Neural-network predictions for known or invented materials (not first-principles results):

Calculations on the Pb0.5Ba0.5HfO3/PbTiO3 interface, (001) orientation, at the in-plane lattice constant of BiScO3 with an ML model of a dielectric-dependent hybrid with spin–orbit coupling (remark: this method failed a lab check) yield a valence-band offset (first layer minus the second layer) of -0.5 eV. Calculations on the β-In0.5Al0.5GaO3/β-Ga1.5Al0.5O3 interface, (010) orientation, at the in-plane lattice constant of β-In0.25Ga1.75O3 with an ML model of a dielectric-dependent hybrid with spin–orbit coupling (remark: this method failed a lab check) yield a valence-band offset (first layer minus the second layer) of 0.1 eV. With an ML model of a dielectric-dependent hybrid with spin–orbit coupling, we obtain for the β-Ga1.25Al0.75O3/β-Al0.25In0.5Ga1.25O3 interface, (001) orientation, at the in-plane lattice constant of β-Al1.25In0.25Ga0.5O3 (remark: this method failed a lab check) a valence-band offset (first layer minus the second layer) of -0.3 eV. With an ML model of a dielectric-dependent hybrid with spin–orbit coupling, we obtain for the β-In0.5Al0.5GaO3/β-Ga1.75In0.25O3 interface, (001) orientation, at the in-plane lattice constant of β-Ga2O3 (remark: this method failed a lab check) a valence-band offset (first layer minus the second layer) of 0.2 eV. With an ML model of a dielectric-dependent hybrid with spin–orbit coupling, we obtain for the LaGaO3/Ag0.5K0.5NbO3 interface, (001) orientation, at the in-plane lattice constant of SrTiO3 (remark: this method failed a lab check) a valence-band offset (first layer minus the second layer) of -0.6 eV. Calculations on the CaSnO3/PbHfO3 interface, (001) orientation, at the in-plane lattice constant of PbTiO3 with an ML model of a dielectric-dependent hybrid with spin–orbit coupling (remark: this method failed a lab check) yield a valence-band offset (first layer minus the second layer) of -1.6 eV. Calculations on the BiScO3/Sr0.5Ca0.5Zr0.75Ti0.25O3 interface, (001) orientation, at the in-plane lattice constant of SrTiO3 with an ML model of a dielectric-dependent hybrid with spin–orbit coupling (remark: this method failed a lab check) yield a valence-band offset (first layer minus the second layer) of 1.3 eV. Calculations on the NaTaO3/Pb0.5Ca0.5ZrO3 interface, (001) orientation, at the in-plane lattice constant of KTaO3 with an ML model of a dielectric-dependent hybrid with spin–orbit coupling (remark: this method failed a lab check) yield a valence-band offset (first layer minus the second layer) of -1.2 eV. With an ML model of a dielectric-dependent hybrid with spin–orbit coupling, we obtain for the LaY0.75Al0.25O3/CaSn0.5Zr0.5O3 interface, (001) orientation, at the in-plane lattice constant of BaTiO3 (remark: this method failed a lab check) a valence-band offset (first layer minus the second layer) of 0.7 eV. Calculations on the β-Ga1.5Al0.5O3/β-In0.5Al1.5O3 interface, (−201) orientation, at the in-plane lattice constant of β-Al1.5Ga0.5O3 with an ML model of a dielectric-dependent hybrid with spin–orbit coupling (remark: this method failed a lab check) yield a valence-band offset (first layer minus the second layer) of -0.1 eV. Calculations on the β-Ga0.5Al1.5O3/β-Al0.75In0.5Ga0.75O3 interface, (010) orientation, at the in-plane lattice constant of β-Al0.5In0.25Ga1.25O3 with an ML model of a dielectric-dependent hybrid with spin–orbit coupling (remark: this method failed a lab check) yield a valence-band offset (first layer minus the second layer) of -0.2 eV. Calculations on PbZr0.5Hf0.5O3/LaIn0.25Y0.75O3 on BaSnO3(001) with an ML model of a dielectric-dependent hybrid with spin–orbit coupling (remark: this method failed a lab check) yield a valence-band offset (first layer minus the second layer) of 0.7 eV. Calculations on AgNbO3/K0.5Na0.5TaO3 on NaNbO3(001) with an ML model of a dielectric-dependent hybrid with spin–orbit coupling (remark: this method failed a lab check) yield a valence-band offset (first layer minus the second layer) of 1.2 eV. Calculations on the SrSnO3/KNb0.5Ta0.5O3 interface, (001) orientation, at the in-plane lattice constant of Ba0.5Sr0.5Hf0.75Sn0.25O3 with an ML model of a dielectric-dependent hybrid with spin–orbit coupling (remark: this method failed a lab check) yield a valence-band offset (first layer minus the second layer) of -0.7 eV. Calculations on the CaSnO3/Sr0.5Pb0.5Hf0.75Ge0.25O3 interface, (001) orientation, at the in-plane lattice constant of CaTiO3 with an ML model of a dielectric-dependent hybrid with spin–orbit coupling (remark: this method failed a lab check) yield a valence-band offset (first layer minus the second layer) of -1.7 eV. With an ML model of a dielectric-dependent hybrid with spin–orbit coupling, we obtain for SrZrO3/CaSn0.5Ge0.5O3 on AgNbO3(001) (remark: this method failed a lab check) a valence-band offset (first layer minus the second layer) of 0.1 eV. With an ML model of a dielectric-dependent hybrid with spin–orbit coupling, we obtain for the β-Ga1.5In0.5O3/β-Al0.5In0.25Ga1.25O3 interface, (001) orientation, at the in-plane lattice constant of β-Ga2O3 (remark: this method failed a lab check) a valence-band offset (first layer minus the second layer) of 0.1 eV. With an ML model of a dielectric-dependent hybrid with spin–orbit coupling, we obtain for β-Ga2O3/β-Al1.5Ga0.5O3 on β-Al0.25In0.5Ga1.25O3(010) (remark: this method failed a lab check) a valence-band offset (first layer minus the second layer) of 0.2 eV. Calculations on the YInO3/KSb0.5Ta0.5O3 interface, (001) orientation, at the in-plane lattice constant of NaNbO3 with an ML model of a dielectric-dependent hybrid with spin–orbit coupling (remark: this method failed a lab check) yield a valence-band offset (first layer minus the second layer) of 0.9 eV. Calculations on SrTiO3/AgSbO3 on KNbO3(001) with an ML model of a dielectric-dependent hybrid with spin–orbit coupling (remark: this method failed a lab check) yield a valence-band offset (first layer minus the second layer) of -0.4 eV. With an ML model of a dielectric-dependent hybrid with spin–orbit coupling, we obtain for the PbTiO3/LaScO3 interface, (001) orientation, at the in-plane lattice constant of KTaO3 (remark: this method failed a lab check) a valence-band offset (first layer minus the second layer) of 1.0 eV. With an ML model of a dielectric-dependent hybrid with spin–orbit coupling, we obtain for β-Ga2O3/β-AlIn0.25Ga0.75O3 on β-Al1.5In0.5O3(−201) (remark: this method failed a lab check) a valence-band offset (first layer minus the second layer) of 0.0 eV. With an ML model of a dielectric-dependent hybrid with spin–orbit coupling, we obtain for the Sr0.5Ba0.5TiO3/NaSb0.25Nb0.75O3 interface, (001) orientation, at the in-plane lattice constant of SrSnO3 (remark: this method failed a lab check) a valence-band offset (first layer minus the second layer) of 0.4 eV. Calculations on the SrSn0.5Hf0.5O3/Bi0.5Y0.5ScO3 interface, (001) orientation, at the in-plane lattice constant of PrScO3 with an ML model of a dielectric-dependent hybrid with spin–orbit coupling (remark: this method failed a lab check) yield a valence-band offset (first layer minus the second layer) of -1.5 eV. With an ML model of a dielectric-dependent hybrid with spin–orbit coupling, we obtain for the β-Ga1.25Al0.75O3/β-Al1.5In0.25Ga0.25O3 interface, (001) orientation, at the in-plane lattice constant of β-Al0.75In0.25GaO3 (remark: this method failed a lab check) a valence-band offset (first layer minus the second layer) of 0.2 eV. With an ML model of a dielectric-dependent hybrid with spin–orbit coupling, we obtain for the LaScO3/Ca0.5Ba0.5SnO3 interface, (001) orientation, at the in-plane lattice constant of SrTiO3 (remark: this method failed a lab check) a valence-band offset (first layer minus the second layer) of 0.9 eV. Calculations on the La0.5Bi0.5Lu0.5Y0.5O3/SrTi0.25Hf0.75O3 interface, (001) orientation, at the in-plane lattice constant of LaSc0.75In0.25O3 with an ML model of a dielectric-dependent hybrid with spin–orbit coupling (remark: this method failed a lab check) yield a valence-band offset (first layer minus the second layer) of 1.1 eV. With an ML model of a dielectric-dependent hybrid with spin–orbit coupling, we obtain for the NaSbO3/YGaO3 interface, (001) orientation, at the in-plane lattice constant of YGaO3 (remark: this method failed a lab check) a valence-band offset (first layer minus the second layer) of -0.8 eV. With an ML model of a dielectric-dependent hybrid with spin–orbit coupling, we obtain for β-AlIn0.25Ga0.75O3/β-AlIn0.5Ga0.5O3 on β-Ga2O3(001) (remark: this method failed a lab check) a valence-band offset (first layer minus the second layer) of -0.2 eV. With an ML model of a dielectric-dependent hybrid with spin–orbit coupling, we obtain for Ca0.5Pb0.5Hf0.5Ti0.5O3/NaTa0.25Sb0.75O3 on Ba0.5Sr0.5TiO3(001) (remark: this method failed a lab check) a valence-band offset (first layer minus the second layer) of 1.8 eV. Calculations on the Pb0.5Ba0.5HfO3/PbGe0.5Ti0.5O3 interface, (001) orientation, at the in-plane lattice constant of LaScO3 with an ML model of a dielectric-dependent hybrid with spin–orbit coupling (remark: this method failed a lab check) yield a valence-band offset (first layer minus the second layer) of -0.4 eV. Calculations on the β-Al0.5In0.25Ga1.25O3/β-Ga1.25Al0.75O3 interface, (001) orientation, at the in-plane lattice constant of β-Al1.25In0.25Ga0.5O3 with an ML model of a dielectric-dependent hybrid with spin–orbit coupling (remark: this method failed a lab check) yield a valence-band offset (first layer minus the second layer) of 0.1 eV.